Compound  Space group  Theory  Result
MgPtMoO6  P42nm  ML-r2SCAN+U  modulus of elasticity in shear 85 GPa
tetragonal Zr-Ir-Au compound Zr2IrAu3(110)  #99  ML-r2SCAN  specific surface energy 1.34 J/m^2